Estimated by a model fitted to DFT

With surrogate r2SCAN, we obtain for I interstitial, q = +1 in polar orthorhombic HfO2 a hopping barrier for long-range diffusion of 1.2 eV.

With ML-HSE06, we obtain for the Ti_Si-V_Si pair carrying total charge 0 in SiC in P63mc (4H) a diffusion barrier of 5.63 eV.

Calculations on Sc atom at an interstitial site in the +3 charge state in rutile SnO2 with surrogate r2SCAN yield an energy barrier for diffusion (excluding formation) of 0.55 eV.

Calculations on N atom at an interstitial site [+1] in YOF (rhombohedral) with surrogate r2SCAN yield a diffusion barrier of 1.35 eV.

Calculations on the Be interstitial carrying total charge +2 in tetragonal ZrO2 with estimated r2SCAN yield an energy barrier for diffusion (excluding formation) of 1.16 eV.

With surrogate r2SCAN, we obtain for vacancy-assisted Ru on C sites (with V_C) in rock-salt TiC a migration barrier of 4.78 eV.

Calculations on strontium migration by the interstitial mechanism in GaN in P63mc (wurtzite, charge +2) with surrogate HSE06 yield an activation energy for migration of 1.23 eV.

With surrogate r2SCAN, we obtain for Sc in interstitial configuration [+3] in Si in Fd-3m (diamond-cubic) an energy barrier for diffusion (excluding formation) of 1.44 eV.